Estimates from a network trained on simulations for possibly hypothetical materials (not first-principles results):

When rhombohedral LaAlO3 (10-14)/tetragonal CsN3 (112) is calculated with ML-r2SCAN+rVV10, the interface dipole is 2.11 eV.

We ran ML-DFT-r2SCAN on Ba2Au6GaSi (barium gold gallium silicide) (Fm-3m, no. 225) and found that its V/N is 24.2 Å^3/atom.

When CsNaVF5 (cesium sodium vanadium fluoride) (Imma, no. 74) is calculated with ML-DFT-r2SCAN, the atomization energy per atom is 4.59 eV per atom.

We ran ML-r2SCAN+rVV10 with HSE06 band edges on a film of zircon-type ZrSiO4 (100) on trigonal Te (10-10), lattice match 2 and found that its conduction band discontinuity ΔEc (positive if higher in ZrSiO4) is 2.26 eV.